Estimated by a model fitted to DFT

Within surrogate r2SCAN+rVV10, a Pm-3m ThRh3 (110)/P4mm PbTiO3 (100) junction (remark: this method failed a lab check: work of separation) is found to have a work of separation of 2.44 J m⁻².
P-6m2 InSe(0001) on P63mc CdS(10-10) was studied in surrogate r2SCAN+rVV10, where its work of separation equals 0.31 J m⁻².
I41/amd CaCrO4(100) on P63/mmc LaSeF(0001) was studied in surrogate r2SCAN+rVV10, where its work of separation equals 0.58 J m⁻².
Within surrogate r2SCAN+rVV10, a Fm-3m YSb (100)/C2/c SrAl4O7 (001) junction (remark: this method failed a lab check: work of separation) is found to have a work of separation of 1.05 J m⁻².
Within surrogate r2SCAN+rVV10, R-3m GeSb2Te4(0001) on R-3m CaUO4(01-12) is found to have a work of separation of 0.25 J m⁻².
a P63/mmc Ru (0001)/Pm-3m ScRh3 (111) junction was studied in surrogate r2SCAN+rVV10, where its work of separation equals 5.34 J m⁻².
a Fm-3m Ac (111)/I4/mcm Fe2B (101) junction was studied in surrogate r2SCAN+rVV10, where its work of separation equals 2.74 J m⁻².
a F-43m HfPdSn (100)/P21/c La2SiO5 (010) junction was studied in surrogate r2SCAN+rVV10, where its work of separation equals 1.2 J m⁻².